Machine-learning estimates, not calculations

Compound  Method  Remark  W$_{sep}$ [J/m^2]
Fm-3m Al(111) on Imma BaAg$_2$(011)  estimated r²SCAN+rVV10  -  1.3
P-3m1 La$_2$O$_3$(0001) on I-42m Cu$_2$ZnGeSe$_4$(101)  estimated r²SCAN+rVV10  -  0.8
Fm-3m NiSi$_2$(111) on I4/mmm SrGa$_4$(101)  estimated r²SCAN+rVV10  -  1.6
P2$_1$2$_1$2$_1$ BeO$_2$H$_2$(011) on R-3m RbNdS$_2$(10-14)  estimated r²SCAN+rVV10  -  0.6
Fm-3m TaC(100) on Fm-3m Co(110)  estimated r²SCAN+rVV10  -  2.8
Cmcm CrB(111) on P-3m1 MgCl$_2$(0001)  estimated r²SCAN+rVV10  this method failed a lab check: work of separation  0.2
F-43m SiC(110) on Pnma GeS(100)  estimated r²SCAN+rVV10  -  2
I4$_1$/amd ScVO$_4$(100) on F-43m TbNiSb(110)  estimated r²SCAN+rVV10  -  1.6